Task: estimate the ML-r²SCAN+rVV10 result for amorphous Ti41Al34Nb25 oxide (remark: a learned potential made the glass).
Answer: ΔE_f -3.14 eV per atom

Task: estimate the ML-r²SCAN+rVV10 result for amorphous Ge21Sb19Nb21Te39 (remark: a learned potential made the glass).
Answer: ΔE_f -0.12 eV per atom

Q: What does ML-r²SCAN+rVV10 give for a-TeO2–BaO–ZrO2–HfO2 (66 mol% TeO2, 21 mol% BaO, 7 mol% ZrO2, 6 mol% HfO2) (remark: a learned potential made the glass)?
A: The ΔE_f is -1.85 eV per atom.

Task: estimate the ML-r²SCAN+rVV10 result for amorphous Ge44As16Te40 (remark: a learned potential made the glass).
Answer: ΔE_f 0.08 eV per atom

Q: What does ML-r²SCAN+rVV10 give for amorphous Al37Si29Bi18Mg16 oxide (remark: a learned potential made the glass)?
A: The ΔE_f is -2.78 eV per atom.

Q: What does ML-r²SCAN+rVV10 give for amorphous Ge23In9As10Se58 (remark: a learned potential made the glass)?
A: The ΔE_f is -0.24 eV per atom.

Q: What does ML-r²SCAN+rVV10 give for a-N55Si32B8O5 (2.226 g/cm3) (remark: a learned potential made the glass)?
A: The ΔE_f is -1.04 eV per atom.

Q: What does ML-r²SCAN give for amorphous Co51B42Cr7 (remark: a learned potential made the glass)?
A: The ΔE_f is -0.04 eV per atom.

Q: What does ML-r²SCAN+rVV10 give for a-Sb54Te27S15Si4 (remark: a learned potential made the glass)?
A: The ΔE_f is -0.02 eV per atom.

Q: What does ML-r²SCAN+rVV10 give for amorphous Al52Sr26Si22 oxide (remark: a learned potential made the glass)?
A: The ΔE_f is -3.23 eV per atom.

Q: What does ML-r²SCAN+rVV10 give for a-SnO2-In2O3-ZnO (molar ratio 67.1:24.2:8.7) (remark: a learned potential made the glass)?
A: The ΔE_f is -1.75 eV per atom.

Q: What does ML-r²SCAN+rVV10 give for a-Te46S45As9 (remark: a learned potential made the glass)?
A: The ΔE_f is 0.10 eV per atom.

Task: estimate the ML-r²SCAN result for Al58B36Nb6 metallic glass (remark: a learned potential made the glass).
Answer: ΔE_f -0.02 eV per atom

Q: What does ML-r²SCAN+rVV10 give for amorphous Zr26Sb25S30Se19 (remark: a learned potential made the glass)?
A: The ΔE_f is -0.85 eV per atom.

Task: estimate the ML-r²SCAN+rVV10 result for a-Zn0.79Hf0.21O0.88N0.22 (remark: a learned potential made the glass).
Answer: ΔE_f -1.83 eV per atom

Q: What does ML-r²SCAN+rVV10 give for a-Se57Te32In6Ag5 (remark: a learned potential made the glass)?
A: The ΔE_f is 0.01 eV per atom.